Estimated by a model fitted to DFT

With ML-estimated r2SCAN+rVV10, we obtain for the rutile CoF2(100)/rhombohedral KLuS2(10-11) interface a work of separation of 0.9 J/m².
With ML-estimated r2SCAN+rVV10, we obtain for the cubic BaF2(111)/α-CdP2(100) interface a work of separation of 0.4 J/m².
With ML-estimated r2SCAN+rVV10, we obtain for P63/mmc Ru(10-10) on Cmcm ScGe(010) a work of separation of 3.7 J/m².
Calculations on the cubic Pd3Sn(100)/orthorhombic LaOS(111) interface with ML-estimated r2SCAN+rVV10 (remark: this method failed a lab check: work of separation) yield a work of separation of 1.5 J/m².
Calculations on the cubic Ir3Ge7(110)/tetragonal Cu2HgSiTe4(110) interface with ML-estimated r2SCAN+rVV10 (remark: this method failed a lab check: work of separation) yield a work of separation of 1.3 J/m².
With ML-estimated r2SCAN+rVV10, we obtain for the bcc Mo(100)/tetragonal BaTe3(100) interface (remark: this method failed a lab check: work of separation) a work of separation of 2.9 J/m².
Calculations on the Ir(001)/Sr-terminated SrHfO3(010) interface with ML-estimated r2SCAN+rVV10 (remark: this method failed a lab check: a work of adhesion's change between two substrates) yield a work of separation of 1.3 J/m².
With ML-estimated r2SCAN+rVV10, we obtain for the Ba(110)/B-terminated TiB2(0001) interface (remark: this method has passed no lab check, and failed one on pairs that react) a work of separation of 3.2 J/m².
Calculations on P-3m1 SiTe2(10-10) on Fm-3m DyH2(110) with ML-estimated r2SCAN+rVV10 yield a work of separation of 1.3 J/m².
With ML-estimated r2SCAN+rVV10, we obtain for the fcc Cu(111)/cubic LaPt2(100) interface a work of separation of 2.8 J/m².
With ML-estimated r2SCAN+rVV10, we obtain for the orthorhombic PdGe(111)/4H-CdBr2(0001) [4H polytype] interface (remark: this method failed a lab check: work of separation) a work of separation of 0.5 J/m².
Calculations on Fm-3m NaCl(100) on Pmc21 AlInN2(110) [wurtzite (10-10)] with ML-estimated r2SCAN+rVV10 yield a work of separation of 0.6 J/m².
With ML-estimated r2SCAN+rVV10, we obtain for the fcc Au(111)/cubic LuRh2(100) interface a work of separation of 3.3 J/m².
Calculations on the monoclinic Sr2Ru3O10(10-1)/orthorhombic BaSiO3(001) interface with ML-estimated r2SCAN+rVV10 (remark: this method failed a lab check: work of separation) yield a work of separation of 0.8 J/m².
Calculations on the cubic TbHg(100)/rhombohedral RbNdO2(0001) interface with ML-estimated r2SCAN+rVV10 (remark: this method failed a lab check: work of separation) yield a work of separation of 0.4 J/m².
Calculations on the rhombohedral SrSn2As2(0001)/hexagonal Ti2GaC(0001) interface with ML-estimated r2SCAN+rVV10 yield a work of separation of 2 J/m².
Calculations on the orthorhombic BaPd(010)/cubic CoAl(110) interface with ML-estimated r2SCAN+rVV10 yield a work of separation of 1.6 J/m².
Calculations on the C15 NdPt2(110)/trigonal Ti2O(01-11) interface with ML-estimated r2SCAN+rVV10 yield a work of separation of 3.1 J/m².
Calculations on the cubic NbC(100)/tetragonal Nb4N5(001) interface with ML-estimated r2SCAN+rVV10 yield a work of separation of 3.3 J/m².
With ML-estimated r2SCAN+rVV10, we obtain for I41md NbAs(001) on P21/m TaSe3(10-2) a work of separation of 2.7 J/m².
Calculations on the xenotime TbPO4(100)/rhombohedral CuInO2(01-12) interface with ML-estimated r2SCAN+rVV10 yield a work of separation of 1.3 J/m².
Calculations on the cubic CoAl(110)/trigonal HfTe2(0001) interface with ML-estimated r2SCAN+rVV10 yield a work of separation of 0.8 J/m².
With ML-estimated r2SCAN+rVV10, we obtain for P6/mmm TaB2(10-11) on I41/amd TbPO4(110) (remark: this method failed a lab check: work of separation) a work of separation of 0.8 J/m².
Calculations on Pm-3m LuPd(110) on F-43m GaP(110) with ML-estimated r2SCAN+rVV10 (remark: this method failed a lab check: work of separation) yield a work of separation of 1.9 J/m².